# Predictions of a model fitted to DFT for materials that may not exist (not calculations)

ML-r²SCAN+U run on MnGa2UO8 (space group Cmmm) finished: largest spin moment within a sphere = 2.61 μB